compound & symmetry & case & method & remark & result \\
\hline
scandium dioxide & Fdd2, #43 & - & ML-r²SCAN & - & formation energy -3.1 eV/atom \\
crystalline Ru$_{3}$Ti in contact with a-HfO$_{2}$, with 4.5 O/nm² at the interface & - & - & ML-r²SCAN & a learned potential made the glass; this method failed a lab check & effective work function 4.5 eV \\
Cu12Ti4CO16 & I23 & - & ML-HSE & - & estimated band gap 2.0 eV \\
Zr2Rh on GaN(000-1) & - & - & ML-r2SCAN with HSE06 band edges & this method failed a lab check & electron barrier 0.7 eV \\
Pm-3m CsBr(110) on P63/mmc MoTe2(0001), fit 2 & - & - & ML-r2SCAN+rVV10 with HSE06 band edges & - & valence offset (film less substrate) -1.3 eV \\
AgCsO & I4/mmm, #139 & at 300 K & ML-r²SCAN & - & isotopically pure lattice thermal conductivity 1.4 W/(m K) \\
Ba3Pt2Fe3 & Cmcm & - & ML-r2SCAN+rVV10 & - & plasma frequency 1.7 eV \\
PdIn$_{3}$Sc$_{4}$Dy & Cmcm, #63 & - & ML-r²SCAN & - & plasma frequency 2.3 eV \\
OsLa$_{6}$Br$_{10}$ & P$\bar{1}$, #2 & - & ML-r2SCAN+U & - & hole mass 3.1 m_e \\
C$_{12}$H$_{18}$N$_{2}$O$_{3}$S & P$\bar{1}$, #2 & F-on-O substitution & ML-HSE & further charges may be stable & transition level above valence band (+1/0) 1.7 eV \\
AgLiF & P3m1, #156 & - & ML-r²SCAN & - & plasma energy in r2SCAN 4.8 eV \\
MoTa$_{2}$S$_{6}$ & Cm, #8 & - & ML-r²SCAN & - & plasma frequency 1.8 eV \\
AlNbMoO7 & P21212 & - & ML-r2SCAN+rVV10 & - & hole mass 4 m_e \\
single-layer HfS$_{2}$ on an Au (110) electrode & - & - & ML-r2SCAN+rVV10 with HSE06 band edges & this method failed a lab check & electron barrier 0.3 eV \\
antimonic oxide & Cmmm, #65 & - & ML-r²SCAN & - & hole mass 2.3 m_e \\
IrRu$_{3}$Sb$_{9}$Te$_{3}$ & R3, #146 & (01$\bar{1}$2)-oriented surface & ML-r²SCAN & - & ionization energy 4.9 eV \\
Bi$_{2}$PbCs$_{3}$ & Ibam, #72 & (121)-oriented surface & ML-r2SCAN+rVV10 & - & surface energy 0.2 J/m2 \\
Fm-3m LaBi(100) on R-3c Cr2O3(01-12) & - & - & ML-r2SCAN+rVV10 with HSE06 band edges & this method failed a lab check & electron barrier 1.5 eV \\
Al$_{2}$ZnIr & Cmcm, #63 & - & ML-r²SCAN & - & formation energy -0.6 eV/atom \\
amorphous SiO$_{2}$/HfO$_{2}$ gate stack with 50% Al–50% Hg oxide dipole layer & - & - & ML-r²SCAN & a learned potential made the glass; this method failed a lab check; the HfO2 is largely crystalline & threshold shift -0.46 V \\
GaHgCsSe$_{3}$ & C2/c, #15 & - & ML-r²SCAN & - & mean linear thermal expansion at 300 K 22 ppm/K \\
ordered Hf$_{0.5}$Zr$_{0.5}$N & P4/mmm, #123 & (101)-oriented surface & ML-r²SCAN & - & work function 2.6 eV \\
Zr$_{3}$La in contact with a-HfO$_{2}$ & - & - & ML-r²SCAN & a learned potential made the glass; this method failed a lab check & effective work function 3.3 eV \\
HgSr$_{2}$TeO$_{6}$ & C2/m, #12 & - & ML-r²SCAN & - & electronic permittivity by r2SCAN 4.2 \\